ML estimates for materials that may not exist:

1. Ir2Si on CdSe(000-1): ML-r2SCAN interface energy 1.22 J/m²
2. YCu2/Ga2AsSb (110) metal-semiconductor junction: ML-r2SCAN interface energy -0.70 J/m²
3. Ta2C/ZnSe (001) metal-semiconductor junction: ML-r2SCAN interface energy 0.98 J/m²
4. Ti3Pt5 on Si(001): ML-r2SCAN interface energy 0.46 J/m²
5. Zr2Ag/CdSe (10-10) metal-semiconductor junction: ML-r2SCAN interface energy -0.67 J/m²
6. PdSb/Si (001) metal-semiconductor junction, with B segregation: ML-r2SCAN interface energy 0.80 J/m²
7. Zr3Ir/AlP (001) metal-semiconductor junction: ML-r2SCAN interface energy -0.12 J/m²
8. YSb on β-Ga2O3(001): ML-r2SCAN interface energy -2.34 J/m²
9. YNi/3C-SiC (110) metal-semiconductor junction: ML-r2SCAN interface energy 1.36 J/m²
10. VPd2/H-terminated diamond (001) metal-semiconductor junction: ML-r2SCAN interface energy 1.83 J/m²
11. Cr3B4/4H-SiC (000-1) metal-semiconductor junction: ML-r2SCAN interface energy 2.12 J/m²
12. Mg/F-terminated diamond (111) metal-semiconductor junction: ML-r2SCAN interface energy -5.29 J/m²